Formula	Symmetry	Method	Result
ZnBa3S4	R-3c	ML-DFT-r2SCAN	Poisson coefficient 0.28
K5Cs2O2Cl3	I4/mmm	ML-r2SCAN+rVV10 shifted to the HSE06 gap	nc(589 nm) 1.7
ordered Cd0.5Zn0.5O	P-4m2	ML-DFT-r2SCAN	vibrational free energy at 200 K 35 meV per atom
MnFeCoGeN	R3m	ML-DFT-r2SCAN	net magnetization 0.00 Bohr magnetons per atom
C15H14O2	P-1	ML-r2SCAN+rVV10	mdh* 8 m_e
CH4EuLiO7P2	P2_1/c	ML-r2SCAN+rVV10 shifted to the HSE06 gap	Δn at 589 nm 0.08
GaScSr2O5	Imma	ML-DFT-r2SCAN	Eb (hole polaron) 244 meV
Tc4Cr2LiO14	P2_1/c	ML-DFT-r2SCAN	interband part of Im ε(ω) at a photon energy of 0.5 eV 12
La2Pt3O9	P-1	ML-r2SCAN shifted to the HSE06 gap	direct-transition absorption onset at α = 1 × 10⁴ cm⁻¹ 2.8 eV
Sm2(CO2)3	C2/m	ML-DFT-r2SCAN	vibrational free energy at 600 K -6 meV per atom
IrSrCaO4	I4mm	ML-DFT-r2SCAN	interband part of Im ε(ω) at a photon energy of 1.5 eV 0.13
Te6Ni2Ge	Immm	ML-DFT-r2SCAN	R(633 nm) 64 %
Au3Ru5Co2Sr4	P-3m1	ML-DFT-r2SCAN	optical dielectric constant (real part, 633 nm) -2
KTlHgH6	Pmmm	ML-r2SCAN shifted to the HSE06 gap	ideal PCE at 0.5 μm absorber thickness (direct transitions only) 3 %
Cu2LiK3O7	C222_1	ML-DFT-HSE06	birefringence 0.33
Rh7Co2La3	Amm2	ML-DFT-r2SCAN	max. plasma freq. 2.9 eV
orthorhombic CaTiO3(100) grown on rhombohedral MgPSe3(0001)	-	ML-r2SCAN+rVV10 with HSE06 band edges	conduction band lineup (CaTiO3 measured from MgPSe3) 0.1 eV
Al2P4S9	P2/c	ML-r2SCAN+rVV10	zero-point vibrational energy 53 meV per atom
LiTm2TeO6	P1	ML-r2SCAN shifted to the HSE06 gap	Δn at 589 nm 0.19
VCu2	Pnnm	ML-r2SCAN+rVV10	formation energy with SOC 0.0 eV/atom
SrNi2OS2	P-1	ML-r2SCAN and HSE06	vibrational part of the static dielectric constant 5
PaNaRb2Se4	P2/m	ML-r2SCAN+rVV10 shifted to the HSE06 gap	Abbe no. 8
Rh2Ir8Nb6ZrCa	P1	ML-DFT-r2SCAN	predicted band gap in the presence of spin-orbit coupling 0.0 eV
C24H18Cu2I2N4O3	C2	ML-r2SCAN+rVV10	predicted smallest direct band-gap energy Eg,dir 1.4 eV